the ScCu2Ga/BAs(110) contact was studied in ML-r2SCAN with HSE06 band edges (remark: this method failed a lab check), where its n-type barrier height equals 1.50 eV. Within ML-r2SCAN with HSE06 band edges, the La3In/CdTe(001) contact (remark: this method failed a lab check) is found to have an n-type barrier height of -0.21 eV. Within ML-r2SCAN with HSE06 band edges, the VPt3/diamond(111) contact (remark: this method failed a lab check) is found to have an n-type barrier height of 4.17 eV. the YH2/CdS(10-10) contact was studied in ML-r2SCAN with HSE06 band edges (remark: this method failed a lab check), where its n-type barrier height equals -0.11 eV.